Estimates, from a fitted model

For each compound: ML-estimated ion-clamped dielectric constant; ML-estimated formation enthalpy [eV/atom]; ML-estimated bulk modulus [GPa]; ML-estimated coefficient of thermal conductivity [W/m·K]; ML-estimated linear expansion coefficient [10⁻⁶/K]
Br2Ca7H12 3.93 -0.92 44 3.03 19.8
PrBiO3 5.4 -2.48 90 1.27 12.1
Br2O3 4.07 -0.04 17 2.10 42.1
SBr4 4.99 -0.13 9 0.98 38.3
Ca0.03Zn0.97O 3.73 -1.84 140 16.9 4.7
BaSi2As2O2 5.8 -1.71 45 2.44 11.2
MnCr0.2Sb1.8Te4 24.6 -0.26 29 0.97 15.8
Al0.16Ga0.84N 4.90 -0.87 200 28.1 4.2
PrAlNi2O5 4.24 -2.52 160 4.31 10.9
SeO 4.50 -0.55 19 3.74 32.3
RbGaSe2 (No. 15) 4.46 -1.13 23 1.43 23.0
KLiErBiS4 6.6 -1.42 44 0.93 17.4
YWSe3 10.6 -1.21 70 2.37 9.5
CdSb2Te4 28.3 -0.22 35 0.72 18.3
CoBr 4.90 -0.48 23 3.02 24.6
La4Fe2Co3O13 5.9 -2.62 150 4.13 10.7
Cs2IN3 2.96 -0.61 16 0.91 37.5
Ba3Ce2Cr8Se12S6 9.1 -1.33 63 1.24 11.9
EuBr2 3.29 -2.38 29 1.02 23.9
NAs 6.9 0.16 50 19.2 16.7
P63mc Fe2W3O8 5.7 -1.84 150 5.4 6.5
Bi(FeO2)3 5.5 -1.56 110 3.62 9.6
BrCl3 3.91 -0.15 7.0 1.06 48.0
As2In3SbTe4 15.5 -0.27 32 0.69 13.1
PrTmZn3AsP3 12.8 -0.93 73 1.95 11.2
K2PF7 1.77 -3.05 18 1.15 35.3
BaTi4Cu3O12 6.2 -2.61 180 2.91 9.1
La4GeSe7 8.6 -1.92 63 0.78 13.8
MgH4Al2S6 3.53 -0.85 20 2.09 14.4
CaP 7.0 -1.23 58 3.99 14.3
InTiF6 2.42 -3.18 11 1.99 25.8
Na0.99Fe0.73Ni0.27O2 4.38 -1.76 130 4.77 11.5